Estimated by a model fitted to DFT

ML-predicted r²SCAN+rVV10 run on C15 PrMg2(110)/bcc Na(100) junction finished: ideal work of separation = 0.84 J/m^2